| formula | method | remark | W_sep [J/m²] |
|---|---|---|---|
| Pd(111) on Ti2N(111) (anti-rutile structure) | ML-r2SCAN+rVV10 | this method failed a lab check | 3.96 |
| Pt3Sn(111)/ζ-Fe2N-type Mo2C(110) | ML-r2SCAN+rVV10 | this method failed a lab check | 3.82 |
| Nb(110)/rhenium diboride-type ReB2(10−10) | ML-r2SCAN+rVV10 | this method failed a lab check | 5.48 |
| AgMg(110) on TaN(001) (rock salt structure) | ML-r2SCAN+rVV10 | this method failed a lab check | 1.75 |
| K(110)/CuAl2-type Ta2Si(112) | ML-r2SCAN+rVV10 | this method failed a lab check | 1.09 |
| La(111)/β-NaFeO2-type LiGaO2(100) | ML-r2SCAN+rVV10 | this method failed a lab check | 2.70 |
| Al(001) on Ta2C(0001) (anti-CdI2 structure) | ML-r2SCAN+rVV10 | this method failed a lab check | 4.24 |
| Pd(111) on SiC(10−10) (4H structure) | ML-r2SCAN+rVV10 | this method failed a lab check | 3.59 |
| Cu(111)/W5Si3-type W5Si3(101) | ML-r2SCAN+rVV10 | this method failed a lab check | 3.55 |
| Re(0001)/Ti-terminated Mn5Si3-type Ti5Si3(10−11) | ML-r2SCAN+rVV10 | this method failed a lab check | 4.38 |
| NiAl(110)/Al-terminated 211 MAX-type Ta2AlC(0001) | ML-r2SCAN+rVV10 | this method failed a lab check | 3.23 |
| Os(0001)/rock salt-type NbN(001) | ML-r2SCAN+rVV10 | this method failed a lab check | 3.53 |
| Ga(010)/C(0001) (graphite type) | ML-r2SCAN+rVV10 | this method failed a lab check | 0.33 |
| CuPd(110)/B-type pentoxide-type Ta2O5(100) | ML-r2SCAN+rVV10 | this method failed a lab check | 1.06 |
| RuAl(110) on BaO(110) (rock salt structure) | ML-r2SCAN+rVV10 | this method failed a lab check | 1.38 |
| Bi(0001) on KBr(001) (rock salt structure) | ML-r2SCAN+rVV10 | this method failed a lab check | 0.20 |